Surrogate-model predictions

## wurtzite ZnO, interstitial Cu next to interstitial H
estimated HSE06 results
stabilization energy of the pair in Cu_i(+1) + H_i(+1) → Cu_i–H_i(+2): -0.3 eV

## monoclinic ZrO2, germanium replacing a zirconium atom beside an arsenic atom occupying an oxygen site
ML-predicted HSE06 results
complex binding energy, As_O(+3) + Ge_Zr(0) → As_O–Ge_Zr(+3): 2.2 eV

## wurtzite GaN, Ti occupying one Ga site next to a single Ti atom replacing Ga
estimated HSE06 results
binding energy of the complex formed via Ti_Ga(+1) + Ti_Ga(+1) → Ti_Ga–Ti_Ga(+2): -0.4 eV

## 4H-SiC [P63mc], beryllium in place of one silicon atom paired with a manganese interstitial
ML-HSE06 results
binding energy (positive if they attract) (Be_Si(-1) + Mn_i(+1) → Be_Si–Mn_i(0)): 3.23 eV